Rough figures, taken from calculations and perturbed at random.

Applied to the CoAl/3C-SiC(110) interface (remark: this method failed its lab check), approximate r2SCAN with HSE06 band edges gives the hole barrier as 1.92 eV.
With exchange and correlation described by approximate r2SCAN with HSE06 band edges, the hole barrier for the TiGa$_{3}$/H-terminated diamond(100) interface (remark: this method failed its lab check) is 0.38 eV.
Note that the approximate r2SCAN with HSE06 band edges hole barrier for Ta3Zr on amorphous ZrO2 (remark: a learned potential made the glass; doubtful) is 4.08 eV.
The approximate r2SCAN with HSE06 band edges result for the hole barrier of the amorphous Al$_{2}$O$_{3}$/largely disordered Al interface, interfacial oxygen 7 nm⁻² (remark: a learned potential made the glass; doubtful) is about 4.84 eV.
In this work, the hole barrier for the YIn/AlGaN$_{2}$(10$\bar{1}$0) interface (remark: this method failed its lab check) at the approximate r2SCAN with HSE06 band edges level is about 1.82 eV.
Next is a Co$_{2}$FeGa(111)/La$_{2}$O$_{2}$Se(0001) Schottky contact (remark: this method failed a lab check: a barrier's change between two metals on one substrate), where approximate r2SCAN+rVV10 with HSE06 band edges puts the hole barrier at 2.5 eV.
The hole barrier for a TiSb$_{2}$(110)/NdNbO$_{4}$(010) Schottky contact (remark: this method failed a lab check: a barrier's change between two metals on one substrate; 4f levels left out), according to approximate r2SCAN+rVV10 with HSE06 band edges, is 4.3 eV.
The short answer is that the approximate r2SCAN+rVV10 with HSE06 band edges hole barrier for monolayer WS2 on AuIn2(111) (remark: this method failed a lab check: a barrier's change between two contacts, against spectra) is 1.39 eV.
This section concerns ScB2 on Cd2SeTe(001) (remark: this method failed its lab check), whose hole barrier in approximate r2SCAN with HSE06 band edges is about 0.9 eV.
Entry for a CoAl(110)/Bi$_{2}$Se$_{3}$(0001) Schottky contact (remark: this method failed a lab check: a barrier's change between two metals on one substrate): approximate r2SCAN+rVV10 with HSE06 band edges hole barrier = 0.0 eV.
